Machine-learning estimates, not calculations

[ML-predicted r2SCAN+rVV10] Pm-3m LaPb3(110) on Pbam Ti9Se2(100): work of separation = 2.49 J/m²
[ML-predicted r2SCAN+rVV10] cubic Y₂C₃ (100) deposited on HfO₂ (010) [Pbca] (remark: this method failed a lab check: work of separation): work of separation = 2.06 J/m²
[ML-predicted r2SCAN+rVV10] cubic MgPd (100) deposited on cubic ErMg (100): work of separation = 3.23 J/m²
[ML-predicted r2SCAN+rVV10] cubic ThGe (100) deposited on orthorhombic Ba₂ZnAs₂ (010) (remark: this method failed a lab check: work of separation): work of separation = 0.71 J/m²